Estimates, from a fitted model

# ML-estimated elastic constant C13 [gigapascals]
Ag0.02B1.97Ti0.98: 97
K4 Lu2 Mn1 Te6: 13.2
Be2GeS6Si: 25.0
Si0.5Ti0.5O2: 136
S0.01N1.99: 1.62
Ca1 Cl1 F10 Ni3 Rb3: 35.4
P3 Tm5: 48.2
Li1 Na1 O4 Se1: 27.4
Mg0.99Mn0.01O2H2: 8.3
Al5 Si3: 46.9
CrGe2: 59
TiP1.9109As0.0591: 71
Pt0.23Cu0.77S: 73